Within ML-r2SCAN+rVV10, monoclinic Sr2SnTe3 (C2/c, monoclinic) is found to have an electron band mass of 0.31 m0.

triclinic Ba3Mg2Nb2Zn3O13 (P1, triclinic) was studied in ML-HSE06 with spin-orbit coupling where it matters, over all directions, where its electron band mass equals 1.51 m0.